Machine-learning estimates, not calculations

Formula & Method & Remark & Interfacial work of separation [J m⁻²] \\
\hline
cubic AlP(110)/rhombohedral GaF$_{3}$(0001) stack & ML-estimated r2SCAN+rVV10 & - & 1.3 \\
monoclinic TaSe$_{3}$(001)/C15 PrMg$_{2}$(110) stack & ML-estimated r2SCAN+rVV10 & - & 2.1 \\
B2 ErMg(100)/orthorhombic Ge$_{2}$ON$_{2}$(110) stack & ML-estimated r2SCAN+rVV10 & this method failed a lab check: work of separation & 3.8 \\
film of Hf(0001) on Ti$_{5}$Si$_{3}$(10−10) & ML-estimated r2SCAN+rVV10 & this method has passed no lab check, and failed one on pairs that react & 4 \\